Estimated by a model fitted to DFT

Ag(110)/monoclinic MoO<sub>2</sub>(10-1) | estimated r²SCAN+rVV10 | work of separation per unit area: 0.93 J m-2
BaAg<sub>5</sub>(11-21)/KBr(100) | estimated r²SCAN+rVV10 (remark: this method failed a lab check: work of separation) | work of separation per unit area: 0.38 J m-2
ZrW<sub>2</sub>(110)/Ta<sub>2</sub>N(10-10) | estimated r²SCAN+rVV10 | work of separation per unit area: 4.79 J m-2
Ti<sub>5</sub>Te<sub>4</sub>(110)/Ba<sub>2</sub>ZnBi<sub>2</sub>(010) | estimated r²SCAN+rVV10 (remark: this method failed a lab check: work of separation) | work of separation per unit area: 0.57 J m-2
Ac(111)/SrTl(110) | estimated r²SCAN+rVV10 | work of separation per unit area: 1.28 J m-2
VRh<sub>3</sub>(100)/rhombohedral GeTe(11-20) | estimated r²SCAN+rVV10 (remark: this method failed a lab check: work of separation) | work of separation per unit area: 2.64 J m-2
Rh(100)/BaMoO<sub>4</sub>(001) | estimated r²SCAN+rVV10 (remark: this method failed a lab check: work of separation) | work of separation per unit area: 1.03 J m-2
Sr(10-10)/Ba<sub>3</sub>SiO<sub>5</sub>(001) | estimated r²SCAN+rVV10 (remark: this method failed a lab check: work of separation) | work of separation per unit area: 0.71 J m-2